Machine-learning estimates, not calculations

Q: What does ML-HSE06 give for an extra K atom between lattice sites and the Ge-on-Si substitution on neighbouring sites in 3C-SiC?
A: The binding energy in the neutral charge state is 0.06 eV.